These calculated values have been blurred a little, so none is exact

approximate DFT-HSE06 gives substitutional Si on the Zn site paired with an O vacancy in wurtzite zinc oxide (space group P6<sub>3</sub>mc) (remark: Si_Zn–v_O(+4) may not be converged) a binding energy (positive if they attract) (Si_Zn(+2) + v_O(+2) → Si_Zn–v_O(+4)) of -1.42 eV. approximate DFT-HSE06 gives substitutional Na on the Ca site paired with the F self-interstitial in fluorite calcium fluoride a binding energy (positive if they attract) (Na_Ca(0) + F_i(0) → Na_Ca–F_i(0)) of 0.11 eV. approximate DFT-HSE06 gives substitutional Ti on the Zr site paired with the O self-interstitial in monoclinic zirconia (space group P2<sub>1</sub>/c) (remark: the host may rearrange around Ti_Zr–O_i(-3)) a transition level above valence band (-2/-3) of 3.92 eV. approximate DFT-HSE06 gives a P substitutional paired with a Sn substitutional in diamond (carbon) a binding energy (positive if they attract) (between neutral defects) of -2.18 eV.